## orthorhombic Au2 Ir2 La3 Zn4 [Immm]
ML-DFT-r2SCAN results
predicted band gap in the presence of spin-orbit coupling: 0.0 eV

## CuBe2GaTe4 [I-42m]
ML-r²SCAN shifted to the HSE06 gap results
Abbe number: 9

## tetragonal Cu2 Li1 Te2 [I4/mmm]
ML-DFT-r2SCAN results
bulk modulus: 42 GPa

## rhombohedral F12 Li6 Mo1 [R-3]
ML-DFT-r2SCAN results
magnetic moment per atom: 0.00 μ_B/atom